a Ti3La/HfO2 stack, with 2 O/nm² at the interface was studied in ML-r²SCAN (remark: a learned potential made the glass), where its unrelaxed work of separation equals 3.5 J m⁻².

Within ML-r²SCAN, an In3Pt/ZrO2 stack (remark: a learned potential made the glass) is found to have an unrelaxed work of separation of 0.5 J m⁻².

Within ML-r²SCAN, a CrIr/SiO2 stack (remark: a learned potential made the glass) is found to have an unrelaxed work of separation of 1.1 J m⁻².

CuMg on amorphous HfSiO4 was studied in ML-r²SCAN (remark: a learned potential made the glass), where its unrelaxed work of separation equals 1.4 J m⁻².

a crystalline BeCr/HfO2 stack was studied in ML-r²SCAN (remark: a learned potential made the glass), where its unrelaxed work of separation equals 3.0 J m⁻².

Tl3Ru on amorphous Al2O3 was studied in ML-r²SCAN (remark: a learned potential made the glass), where its unrelaxed work of separation equals 0.3 J m⁻².

Within ML-r²SCAN, a Ru3Tl/HfO2 stack (remark: a learned potential made the glass) is found to have an unrelaxed work of separation of 0.6 J m⁻².

Ti3Hf on amorphous Al2O3 was studied in ML-r²SCAN (remark: a learned potential made the glass), where its unrelaxed work of separation equals 4.1 J m⁻².

a largely disordered Al3Mg/HfO2 stack, with 4.5 O/nm² at the interface was studied in ML-r²SCAN (remark: a learned potential made the glass), where its unrelaxed work of separation equals 3.2 J m⁻².

Within ML-r²SCAN, a LuMo/ZrO2 stack (remark: a learned potential made the glass) is found to have an unrelaxed work of separation of 4.1 J m⁻².

a Cr3Y/Al2O3 stack was studied in ML-r²SCAN (remark: a learned potential made the glass), where its unrelaxed work of separation equals 3.1 J m⁻².

Within ML-r²SCAN, a crystalline Nb3Ta/Al2O3 stack, with 2 O/nm² at the interface (remark: a learned potential made the glass) is found to have an unrelaxed work of separation of 2.5 J m⁻².

Within ML-r²SCAN, a crystalline Sb/ZrO2 stack (remark: a learned potential made the glass) is found to have an unrelaxed work of separation of 0.3 J m⁻².

Within ML-r²SCAN, a crystalline Ir3Ta/HfSiO4 stack (remark: a learned potential made the glass) is found to have an unrelaxed work of separation of 2.0 J m⁻².

a crystalline AlTa/ZrO2 stack was studied in ML-r²SCAN (remark: a learned potential made the glass), where its unrelaxed work of separation equals 3.1 J m⁻².

Within ML-r²SCAN, a VRe/ZrO2 stack (remark: a learned potential made the glass) is found to have an unrelaxed work of separation of 3.4 J m⁻².

a BeTi/ZrO2 stack, with 7 O/nm² at the interface was studied in ML-r²SCAN (remark: a learned potential made the glass), where its unrelaxed work of separation equals 3.6 J m⁻².

a crystalline CdNb/HfO2 stack, with 4.5 O/nm² at the interface was studied in ML-r²SCAN (remark: a learned potential made the glass), where its unrelaxed work of separation equals 2.9 J m⁻².

a Mo3Pd/HfO2 stack was studied in ML-r²SCAN (remark: a learned potential made the glass), where its unrelaxed work of separation equals 2.2 J m⁻².

a crystalline Ti3ScN4/HfSiO4 stack, with 2 O/nm² at the interface was studied in ML-r²SCAN (remark: a learned potential made the glass), where its unrelaxed work of separation equals 2.2 J m⁻².

a crystalline Au3Cu/HfSiO4 stack was studied in ML-r²SCAN (remark: a learned potential made the glass), where its unrelaxed work of separation equals 0.3 J m⁻².

Within ML-r²SCAN, a largely disordered RhOs/ZrO2 stack (remark: a learned potential made the glass) is found to have an unrelaxed work of separation of 1.9 J m⁻².

a crystalline WNi/HfO2 stack was studied in ML-r²SCAN (remark: a learned potential made the glass), where its unrelaxed work of separation equals 2.9 J m⁻².

Within ML-r²SCAN, an Ir3Sc/SiO2 stack (remark: a learned potential made the glass) is found to have an unrelaxed work of separation of 1.7 J m⁻².